Learned estimates of DFT results (not simulated directly).

When Ba2Ni(BO3)2 in C2/m, no. 12 is calculated with ML-r²SCAN+U, the estimated derivative of the smallest direct gap with respect to ln V is -3.21 eV.